{"compound": "BeZn2MgSe4", "space_group": "No. 9", "system": "(10-1) face", "method": "ML-r2SCAN+rVV10", "ionization potential (IP) [eV]": 6.20}
{"compound": "AgSrF6", "space_group": "P-1", "method": "ML-r2SCAN+rVV10", "shear modulus μ [GPa]": 23.8}
{"compound": "IrB2", "space_group": "P63/mmc", "method": "ML-HSE06+D3", "estimated E_g [eV]": 0.00}
{"compound": "CZTS", "space_group": "No. 121", "system": "Cu antisite on the Zn site", "method": "ML-DD-RSH-CAM", "remark": "further charges may be stable", "acceptor ionization energy (0/-) [eV]": 0.85}
{"compound": "Ni38Fe3La6", "space_group": "No. 146", "method": "ML-r2SCAN", "estimated E_g [eV]": 0.00}
{"compound": "ErNaO2", "space_group": "No. 15", "system": "Mg on the Er site", "method": "ML-DD-RSH-CAM", "remark": "further charges may be stable; 4f levels left out", "acceptor ionization energy (0/-) [eV]": 2.10}
{"compound": "amorphous Pr0.9Ca0.1O1.45–GaN interface", "method": "ML-r2SCAN with hybrid band edges", "remark": "a learned potential made the glass; this method failed a lab check; 4f levels left out", "conduction band discontinuity ΔE_c (positive if higher in the insulator) [eV]": 1.38}
{"compound": "C9H6IN", "space_group": "P21/c", "method": "ML-r2SCAN+rVV10", "m_e* [m₀]": 4.7}
{"compound": "cesium auride", "space_group": "No. 142", "system": "(100) face, from the bulk band edges", "method": "ML-r2SCAN", "ionization potential (IP) [eV]": 3.96}
{"compound": "indium titanate", "space_group": "No. 141", "system": "(112) face", "method": "ML-r2SCAN", "ionization potential (IP) [eV]": 7.02}
{"compound": "TiN(001) on Ca-ended CaSnO3(010) (orthorhombic perovskite structure)", "method": "ML-r2SCAN+rVV10 with HSE06 band edges", "electron injection barrier [eV]": -0.17}
{"compound": "SrTi0.75Ge0.25O3/La0.5Bi0.5ScO3 on LaGaO3(001)", "method": "an ML model of a dielectric-dependent hybrid+SOC", "remark": "this method failed a lab check", "conduction band discontinuity ΔE_c (positive if higher in the second layer) [eV]": 0.91}
{"compound": "RbSb4F13", "space_group": "No. 87", "system": "(001) face", "method": "ML-r2SCAN", "ionization potential (IP) [eV]": 7.52}
{"compound": "FeBaS", "space_group": "No. 131", "method": "ML-r2SCAN", "estimated E_g [eV]": 0.00}
{"compound": "Ru2ThCl2O6", "space_group": "No. 31", "method": "ML-HSE06", "estimated E_g [eV]": 1.42}
{"compound": "LaIr5 deposited on AlP(001)", "method": "ML-r2SCAN", "γ_int [J/m2]": -0.45}
{"compound": "Pd2Sr3O6", "space_group": "No. 1", "method": "ML-r2SCAN", "total (electronic + ionic) dielectric constant": 13.8}
{"compound": "CdNi2GeS4", "space_group": "No. 31", "method": "an ML model of a calculation of effective masses (r2SCAN on HSE06+D3's structure, without spin-orbit coupling)", "⟨m_h*⟩ [m₀]": 1.52}
{"compound": "AlFeB2O6", "space_group": "No. 148", "system": "(10-14) face", "method": "ML-r2SCAN", "ΔE_H* (r2SCAN) [eV]": -0.84}
{"compound": "Zr2BeO5", "space_group": "No. 12", "method": "ML-r2SCAN", "direction-averaged phonon thermal conductivity of the isotopically pure crystal at 300 K from the Boltzmann transport equation with r2SCAN [W/m·K]": 6.8}
{"compound": "ScCaSi2", "space_group": "No. 38", "system": "migration of the Si interstitial, path: the easiest", "method": "ML-r2SCAN on a learned potential's paths", "barrier height for migration [eV]": 0.71}
{"compound": "Bi2Pd(TeO3)4", "space_group": "P21/c", "method": "ML-HSE06", "estimated E_g [eV]": 3.47}
{"compound": "Sr3Mo2Cl9", "space_group": "P63/mmc", "method": "ML-HSE06", "high-frequency relative permittivity": 3.33}
{"compound": "titanium", "space_group": "No. 194", "system": "Cr at infinite dilution", "method": "ML-r2SCAN", "impurity solution energy relative to its pure element [eV]": 0.58}
{"compound": "Pd2LaO3", "space_group": "No. 59", "method": "ML-r2SCAN", "incompressibility [GPa]": 118}
{"compound": "GaNb4Ge", "space_group": "No. 124", "system": "(211) face", "method": "ML-r2SCAN", "surface energy per unit area [J/m2]": 2.23}
{"compound": "Ni12SnBiRu2", "space_group": "P4/mmm", "method": "ML-r2SCAN", "incompressibility [GPa]": 192}
{"compound": "La2SiO5(010)/Si(111)", "method": "ML-r2SCAN+rVV10 with HSE06 band edges", "valence band discontinuity ΔE_v (positive if higher in the film) [eV]": -3.31}
{"compound": "Ag5Pd", "space_group": "No. 140", "method": "ML-r2SCAN", "intraband plasma frequency [eV]": 7.36}
{"compound": "W3Fe3V4Mn2", "space_group": "No. 8", "system": "neutral Mn vacancy, Mn-rich", "method": "ML-r2SCAN", "E_form [eV]": 2.26}
{"compound": "RuSc2Si", "space_group": "No. 225", "method": "ML-r2SCAN", "intraband plasma frequency [eV]": 4.02}
{"compound": "Y0.9Al0.1OxNy glass (N/(N+O) = 0.49)", "method": "ML-r2SCAN+rVV10", "remark": "a learned potential made the glass", "formation energy per atom [eV per atom]": -2.64}